Estimated by a model fitted to DFT

We ran ML-estimated HSE06 on a C–F defect pair (C_As–F_As) in cubic gallium arsenide and found that its binding energy (positive if they attract) (Fermi level at the valence band's top) is 0.63 eV.

When Li on C's site next to N on C's site in 4H-SiC [P63mc] is calculated with surrogate HSE06, the binding energy (positive if they attract) (Li_C(-1) + N_C(+1) → Li_C–N_C(0)) is 1.1 eV.

When K on Al's site next to Na on Al's site in wurtzite AlN [P63mc] is calculated with estimated HSE06, the binding energy (positive if they attract) (K_Al(-2) + Na_Al(-2) → K_Al–Na_Al(-4)) is -1.42 eV.

We ran estimated HSE06 on a C–Si defect pair (C_i–Si_i) in diamond cubic silicon [Fd-3m] and found that its binding energy (positive if they attract) (Fermi level at mid-gap) is 3.1 eV.

We ran ML-estimated HSE06 on a W–vacancy defect pair (W_Ga–Vac_Ga) in hexagonal gallium nitride and found that its binding energy (positive if they attract) (W_Ga(+2) + v_Ga(-2) → W_Ga–v_Ga(0)) is 3.56 eV.

When a Sn–F defect pair (Sn_Ge–F_i) in diamond-cubic germanium [Fd-3m] is calculated with estimated HSE06, the binding energy (positive if they attract) (Sn_Ge(0) + F_i(-1) → Sn_Ge–F_i(-1)) is -0.01 eV.

When Al on Hf's site next to In on Hf's site in HfO2 [Pca21] is calculated with surrogate HSE06, the binding energy (positive if they attract) (Al_Hf(+1) + In_Hf(0) → Al_Hf–In_Hf(+1)) is 1.25 eV.

When Be on Al's site next to C on Al's site in α-Al2O3 [R-3c] is calculated with surrogate HSE06, the binding energy (positive if they attract) (Be_Al(+1) + C_Al(+2) → Be_Al–C_Al(+3)) is 0.58 eV.

We ran ML-HSE06 on Br on Si's site next to interstitial Li in zinc-blende SiGe [F-43m] (an ordered alloy) and found that its binding energy (positive if they attract) (Br_Si(-1) + Li_i(+1) → Br_Si–Li_i(0)) is 0.84 eV.

We ran ML-predicted HSE06 on a Ga–K defect pair (Ga_Hf–K_i) in ordered Hf0.5Zr0.5O2 [Pc] (chemically ordered alloy) and found that its binding energy (positive if they attract) (Ga_Hf(-3) + K_i(+1) → Ga_Hf–K_i(-2)) is 1.25 eV.

When an As–F defect pair (As_O–F_O) in bixbyite indium oxide is calculated with estimated HSE06, the binding energy (positive if they attract) (As_O(-1) + F_O(+1) → As_O–F_O(0)) is 0.64 eV.

We ran surrogate HSE06 on a Nb–Si defect pair (Nb_Zr–Si_O) in monoclinic zirconia [P2_1/c] and found that its binding energy (positive if they attract) (Fermi level at mid-gap) is 0.13 eV.

We ran ML-estimated HSE06 on a C–H defect pair (C_i–H_i) in rock-salt magnesium oxide and found that its binding energy (positive if they attract) (Fermi level at mid-gap) is 1.21 eV.

We ran ML-predicted HSE06 on an Al–In defect pair (Al_Ti–In_Sr) in antiferrodistortive strontium titanate and found that its binding energy (positive if they attract) (Fermi level at the host's own trapped hole's level) is 0.13 eV.

We ran ML-predicted HSE06 on Fe on B's site next to Se on N's site in h-BN [P63/mmc] and found that its binding energy (positive if they attract) (between neutral defects) is 3.72 eV.

When Al on Si's site next to interstitial H in alpha-quartz SiO2 [P3221] is calculated with ML-HSE06, the binding energy (positive if they attract) (Al_Si(0) + H_i(+1) → Al_Si–H_i(+1)) is 0.51 eV.